Surrogate-model predictions

| crystal | symmetry | case | theory | result |
|---|---|---|---|---|
| wurtzite GaN | - | complex of gallium on the nitrogen site and yttrium replacing gallium | ML-HSE06 | pairing energy (positive means attraction) for Ga_{N}^• + Y_{Ga}^× -> (Ga_{N}-Y_{Ga})^• 0.33 eV |
| polar orthorhombic HfO2 | Pca2_1 | complex of lutetium replacing hafnium and strontium replacing hafnium | surrogate HSE06 | pairing energy (positive means attraction) for Lu_{Hf}′ + Sr_{Hf}′′ -> (Lu_{Hf}-Sr_{Hf})′′′ -0.3 eV |
| 2H-MoS2 | P6_3/mmc | complex of boron replacing molybdenum and tantalum replacing molybdenum | ML-HSE06 | pairing energy (positive means attraction) for B_{Mo}′′ + Ta_{Mo}′ -> (B_{Mo}-Ta_{Mo})′′′ -0.72 eV |
| monoclinic ZrO2 | - | complex of lanthanum replacing zirconium and sulfur replacing oxygen | ML-HSE06 | pairing energy (positive means attraction) for La_{Zr}′ + S_{O}^× -> (La_{Zr}-S_{O})′ 0.35 eV |
| alpha-Al2O3 | R-3c | Li on Al's site next to Ta on Al's site | estimated HSE06 | pairing energy (positive means attraction) for Li_{Al}′′ + Ta_{Al}′ -> (Li_{Al}-Ta_{Al})′′′ -0.48 eV |
| B3 AlAs | - | complex of interstitial nickel and interstitial oxygen | ML-predicted HSE06 | pairing energy (positive means attraction) for Ni_{i}^• + O_{i}^× -> (Ni_{i}-O_{i})^• 0.31 eV |
| hafnon (HfSiO4) | - | complex of sodium replacing hafnium and titanium replacing hafnium | surrogate HSE06 | pairing energy (positive means attraction) for Fermi energy at mid-gap 0.35 eV |
| rutile TiO2 | P4_2/mnm | complex of barium replacing titanium and niobium replacing titanium | ML-HSE06 | pairing energy (positive means attraction) for Ba_{Ti}′′ + Nb_{Ti}^× -> (Ba_{Ti}-Nb_{Ti})′′ -0.01 eV |
| wurtzite AlN | P63mc | Nb on Al's site next to interstitial H | ML-predicted HSE06 | pairing energy (positive means attraction) for Nb_{Al}^•• + H_{i}^• -> (Nb_{Al}-H_{i})^••• -0.95 eV |
| C | Fd-3m | Al on C's site next to interstitial Cr | estimated HSE06 | pairing energy (positive means attraction) for Fermi energy at mid-gap 2.32 eV |